# A fitted model's guesses for real and hypothetical materials (not calculations)

## CaF2(110)/CuCrO2(01-12) interface
ML-r²SCAN+rVV10 results
shortest distance across: 2.04 Å

## YPtSb(110)/Cu2ZnSiTe4(001) interface, coincidence cell 2
ML-r²SCAN+rVV10 results
shortest distance across: 2.52 Å

## R-3m Sb2Te2Se(0001) on R3m InGaZnO4(11-20)
ML-r²SCAN+rVV10 results
shortest distance across: 2.94 Å

## R-3c LaAlO3(10-11) on P42/n Ag4SiO4(110)
ML-r²SCAN+rVV10 results
shortest distance across: 2.11 Å